# ML estimates for materials that may not exist

According to ML-DFT (r2SCAN), the (101) surface of Ti2Al [I4/mcm] has an adsorption energy of O by r2SCAN of -3.17 eV.
At the ML-DFT (r2SCAN) level, Ce₇Y₂Pt₂Pa₂O₂₄ [No. 44] shows a mean lattice thermal conductivity with one isotope of each element at 300 K by the Boltzmann equation in r2SCAN of 4.3 W/(m K).
At the ML-HSE06 + SOC level, a Ga₀.₆₂₅In₀.₃₇₅P/GaSb₀.₂₅As₀.₇₅ heterostructure on In₀.₁₈₇₅Al₀.₈₁₂₅As(001) (remark: this method failed a lab check) shows an electron barrier from the first layer into the second of -0.21 eV.
According to ML-DFT (r2SCAN), InTa₃N₆ [No. 73] has a shear modulus of 108 GPa.
According to ML-hybrid DFT (HSE06), F on O's site in BaMo4O8(PO4)2 [I-42m] (remark: further charges may be stable) has a transition level above valence band (+1/0) of 1.15 eV.
At the ML-DFT (r2SCAN) level, the Au_Sc + Sc_Au antisite pair in ScTe₃Au [No. 63] (charge: 0) shows an energy to exchange two nearby atoms of 1.29 eV.
According to ML-DFT (r2SCAN), CsHgAlTe3 [P21/c] has a mean lattice thermal conductivity with one isotope of each element at 300 K by the Boltzmann equation in r2SCAN of 0.269 W/(m K).
At the ML-r2SCAN+rVV10 level, the (001) surface of Zn2SiBiTeSe4 [P2/m] (from the bulk band edges) shows an ionization potential of 5.21 eV.
At the ML model of the study of adsorption in HSE06+D4 (starting from r2SCAN's structures) level, the (10-11) surface of ThCl [R-3m] shows an adsorption energy of H2O by HSE06+D4 of -0.73 eV.
According to ML-r2SCAN with HSE06 band edges, FeNi on Ga2AsSb(110) (remark: this method failed a lab check) has an electron barrier of 0.07 eV.
According to ML-DFT (r2SCAN), amorphous Fe33Ta28Bi26Pb13 oxide (remark: a learned potential made the glass) has a static dielectric constant of 21.8.
At the ML-HSE06 + SOC level, a CdS/Cd₀.₆₂₅Zn₀.₃₇₅S heterostructure on AlP(001) (remark: this method failed a lab check) shows an electron barrier from the first layer into the second of 0.32 eV.